{"formula": "SrAgScS3", "sg": "P-1, #2", "xc": "ML-r2SCAN meta-GGA", "hole effective mass mh* [m_0]": 0.8}
{"formula": "SrF2·2H2O", "sg": "C2/c, #15", "xc": "ML-r2SCAN meta-GGA", "hole effective mass mh* [m_0]": 7}